Surrogate-model predictions

When La on Hf's site next to Mn on Hf's site in monoclinic HfO2 (P21/c) is calculated with ML-estimated HSE06 hybrid DFT (remark: shallow levels aren't counted), the E(+/0) - E_VBM is 0.79 eV.

We ran estimated HSE06 hybrid DFT on the (Sn(Si)–Sn(Si)) defect complex in alpha-quartz SiO₂ (P3₂21) (remark: shallow levels aren't counted) and found that its E(-/2-) - E_VBM is 6.69 eV.

We ran ML-estimated HSE06 hybrid DFT on the (As(Si)–Feᵢ) defect complex in 4H-SiC (P6₃mc) (remark: shallow levels aren't counted) and found that its E(2+/+) - E_VBM is 1.52 eV.

We ran surrogate HSE06 hybrid DFT on the (Ge(Al)–Mg(Al)) defect complex in rhombohedral perovskite LaAlO₃ (remark: shallow levels aren't counted) and found that its E(0/-) - E_VBM is 5.13 eV.

When the (C(O)–Li(Al)) defect complex in alpha-Al₂O₃ is calculated with ML-HSE06 hybrid DFT (remark: shallow levels aren't counted), the E(2-/3-) - E_VBM is 5.17 eV.

When As on O's site next to Na on In's site in bixbyite In2O3 (Ia-3) is calculated with surrogate HSE06 hybrid DFT (remark: shallow levels aren't counted), the E(3+/+) - E_VBM is 1.6 eV.

We ran estimated HSE06 hybrid DFT on the (Mn(Si)–V(Si)) defect complex in HfSiO₄ (I4₁/amd) (remark: shallow levels aren't counted) and found that its E(4-/5-) - E_VBM is 4.43 eV.

When interstitial Be next to interstitial H in HfZrO4 (Pc) (an ordered alloy) is calculated with estimated HSE06 hybrid DFT (remark: shallow levels aren't counted), the E(-/3-) - E_VBM is 5.35 eV.